Compound & Symmetry & Functional & Result \\
\hline
trigonal IrSe$_2$ & P-3m1, no. 164 & ML-r2SCAN+rVV10 & first-moment Debye temperature 300 K \\
trigonal AlTeO & P3m1, no. 156 & ML-r2SCAN+rVV10 & reflectivity for light of wavelength 650 nm 57.8 % \\